Machine-learning estimates, not calculations

Compound	Functional	Remark	Result
hexagonal YSi$_{2}$ (11-20) deposited on cubic ThO$_{2}$ (111)	ML-predicted r2SCAN+rVV10	this method failed a lab check: work of separation	separation work 1.25 J/m^2
R-3m Bi(0001) on Fm-3m Co2MnSi(110)	ML-predicted r2SCAN+rVV10	-	separation work 1.31 J/m^2
rhombohedral RbDyS$_{2}$ (0001) deposited on monoclinic As$_{2}$Te$_{3}$ (001)	ML-predicted r2SCAN+rVV10	-	separation work 0.32 J/m^2
tetragonal Zr$_{3}$Te (100) deposited on tetragonal ZnIn$_{2}$Se$_{4}$ (001)	ML-predicted r2SCAN+rVV10	this method failed a lab check: work of separation	separation work 2.37 J/m^2
monoclinic BiO$_{2}$ (111) deposited on SiO$_{2}$ (110) (I-42d)	ML-predicted r2SCAN+rVV10	-	separation work 2.17 J/m^2
cubic Rh$_{2}$P (111) deposited on cubic Ta (100)	ML-predicted r2SCAN+rVV10	-	separation work 4.43 J/m^2
cubic AlAs (100) deposited on cubic Co$_{3}$O$_{4}$ (100)	ML-predicted r2SCAN+rVV10	-	separation work 3.25 J/m^2
cubic Co (100) deposited on orthorhombic Nb$_{2}$B$_{3}$ (010)	ML-predicted r2SCAN+rVV10	-	separation work 4.32 J/m^2
NiAl(110) on LiNbO3(11−20) (lithium niobate structure)	ML-predicted r2SCAN+rVV10	this method failed a lab check: a work of adhesion's change between two substrates	ideal work of separation (W$_{sep}$) 0.89 J/m^2
cubic VRh$_{3}$ (111) deposited on tetragonal TiAl$_{3}$ (101)	ML-predicted r2SCAN+rVV10	-	separation work 4.43 J/m^2
Pnma PtSi(101) on I41/a CaZnF4(001)	ML-predicted r2SCAN+rVV10	this method failed a lab check: work of separation	separation work 0.66 J/m^2
P21/c MoO2(10-1) on Fdd2 PtF4(010)	ML-predicted r2SCAN+rVV10	this method failed a lab check: work of separation	separation work 1.09 J/m^2
tetragonal NbAs (103) deposited on rhombohedral LaAlO$_{3}$ (10-14)	ML-predicted r2SCAN+rVV10	this method failed a lab check: work of separation	separation work 0.92 J/m^2
Im-3m Cs(111) on Fm-3m PtIn2(111)	ML-predicted r2SCAN+rVV10	-	separation work 0.8 J/m^2
P-3m1 Co2AlSi2(01-11) on Cmce BaB2Se6(001)	ML-predicted r2SCAN+rVV10	this method failed a lab check: work of separation	separation work 0.74 J/m^2
Fm-3m LiBr(110) on P63/mmc MoS2(0001)	ML-predicted r2SCAN+rVV10	-	separation work 0.21 J/m^2
hexagonal Ho (10-11) deposited on tetragonal CoPt (001)	ML-predicted r2SCAN+rVV10	-	separation work 4.4 J/m^2
P63/mmc Nb4AlC3(0001) on P4/mmm TaRu(110)	ML-predicted r2SCAN+rVV10	-	separation work 5.03 J/m^2
monoclinic Li$_{3}$TaO$_{4}$ (001) deposited on rhombohedral CuRhO$_{2}$ (01-12)	ML-predicted r2SCAN+rVV10	-	separation work 1.91 J/m^2
hexagonal Hf$_{5}$Si$_{3}$ (10-10) deposited on cubic K (100)	ML-predicted r2SCAN+rVV10	-	separation work 0.91 J/m^2
cubic Li (100) deposited on cubic RuSi (110)	ML-predicted r2SCAN+rVV10	this method failed a lab check: work of separation	separation work 2.59 J/m^2
tetragonal NbAs (001) deposited on rhombohedral KErTe$_{2}$ (10-11)	ML-predicted r2SCAN+rVV10	this method failed a lab check: work of separation	separation work 1.13 J/m^2
cubic AuZn (100) deposited on cubic K$_{2}$Te (111)	ML-predicted r2SCAN+rVV10	this method failed a lab check: work of separation	separation work 0.63 J/m^2
orthorhombic Mo$_{2}$C (101) deposited on InSe (0001) (P6$_{3}$/mmc)	ML-predicted r2SCAN+rVV10	this method failed a lab check: work of separation	separation work 1.51 J/m^2
cubic Cu (111) deposited on cubic GaSb (111)A	ML-predicted r2SCAN+rVV10	this method failed a lab check: work of separation	separation work 1.67 J/m^2
Pm-3m HfIr3(111) on R-3 NaBiO3(0001)	ML-predicted r2SCAN+rVV10	this method failed a lab check: work of separation	separation work 3.82 J/m^2
cubic NdMg$_{2}$ (100) deposited on cubic Na (100)	ML-predicted r2SCAN+rVV10	-	separation work 0.91 J/m^2
Be (0001) deposited on HfO$_{2}$ (210) (polar orthorhombic hafnia structure)	ML-predicted r2SCAN+rVV10	this method failed a lab check: a work of adhesion's change between two substrates	ideal work of separation (W$_{sep}$) 1.2 J/m^2
cubic PaIr$_{3}$ (100) deposited on tetragonal RuO$_{2}$ (110)	ML-predicted r2SCAN+rVV10	-	separation work 3.51 J/m^2
cubic NdTe (100) deposited on orthorhombic BaGeO$_{3}$ (001)	ML-predicted r2SCAN+rVV10	this method failed a lab check: work of separation	separation work 0.78 J/m^2
P63/mmc Pt2Si3(0001) on Fddd Ag2SO4(111)	ML-predicted r2SCAN+rVV10	this method failed a lab check: work of separation	separation work 1.46 J/m^2
hexagonal Sc$_{5}$Ge$_{3}$ (10-11) deposited on tetragonal Gd$_{2}$BiO$_{2}$ (103)	ML-predicted r2SCAN+rVV10	-	separation work 1.96 J/m^2